Machine-learned estimates follow: all values approximate what the named method would give, and none is a calculation or measurement. Some random noise has been added.

Next is Sn(100)/GaN(10-10) with S at 7.0 atoms per nm² between film and substrate (remark: not checked against measurements), where ML-r2SCAN puts the relaxed adhesion energy (work per area to split the interface, minimized over which surface keeps the impurity) at 0.8 J m-2.
This section concerns Sn(100) on Mo-terminated Mo₂B(001) with 3.3 N atoms per square nanometre between them (remark: not checked against measurements), whose separation energy per unit area (after relaxation, impurity kept on the side that minimizes the energy) in ML-r2SCAN is 1.6 J m-2.
We report the ML-HSE06 interstitial detachment energy (cost of moving the added interstitial far from the cluster, all species neutral) for an extra Zn atom between lattice sites bound to a cluster of two Te substituted next to a vacancy in α-Ge as 3.1 eV.
Method: ML-HSE06; property: complex binding energy (energy cost of separating the pair) for neutral pair from neutral constituents; structure: a vanadium-on-Y substitution adjacent to a Cl interstitial defect in cubic O₃Y₂; value: 5.1 eV.
We consider the Cu adatom as a nearest neighbour of an added Fe atom on top of the layer in monolayer MoSe₂, for which the ML-HSE06 complex binding energy (sum of the two neutral formation energies minus that of the neutral pair) is 0.8 eV.
The ML-r2SCAN number for the relaxed separation work (lower of the values for leaving the impurity on the film or on the substrate) of Ti-terminated Ti₂AlC(0001) coated with Pt(111), with an amount of C equivalent to 0.44 ML at the boundary (remark: not checked against measurements) is 3.6 J m-2.
The ML-HSE06 functional places the binding energy (positive if they attract) (between neutral defects) for the (Na_i–Na_i) defect complex in Si at 0.93 eV.
The ML-r2SCAN data give the interfacial dopant segregation energy for TaRh₃ (relaxed from COD 1537859) on Si(110) with interstitial S at the interface (remark: an idealized interface) as about -1.10 eV.
In the ML-HSE06 description of a vacancy whose nearest neighbours include three Ga in diamond-cubic Ge (Fd-3m) with interstitial Mn attached, the capture energy (drop in energy on adding one neutral interstitial to the neutral cluster) is 2.42 eV.
The table lists the ML-HSE06 binding energy (positive if they attract) (between neutral defects) for H on O's site next to interstitial Sc in MgO (Fm-3m) as 4.00 eV.
Result for the (Te_O–Ru_i) defect complex in fluorite cerium(IV) oxide, ML-HSE06 level, binding energy (neutral pair from neutral constituents, positive means attraction): 0.0 eV.
ML-r2SCAN puts the bulk-to-interface segregation energy for an interface between Ta (bcc) and SiGe(110) containing Ga on the Si sublattice (remark: an idealized interface) at about -0.92 eV.
The value we adopt for the ML-HSE06 total binding energy (neutral cluster relative to all its separate neutral parts, positive if bound) of a complex of one vacancy and one Ga and three C on adjoining lattice sites in silicon is 2.8 eV.
If you need the pair binding energy (energy released on pairing) for neutral pair from neutral constituents for interstitial B next to interstitial Hf in α-quartz SiO2 (P3221), ML-HSE06 gives 2.7 eV.
Modelling Ga on La's site next to Nb on La's site in rhombohedral LaAlO3 (R-3c) with ML-HSE06, one finds that the binding energy (positive if they attract) (between neutral defects) is 1.6 eV.
Within the ML-r2SCAN approximation, the segregation energy for one B atom in place of a host Si atom placed at the Y-on-Si(111) interface (remark: an idealized interface) takes the value -0.9 eV.
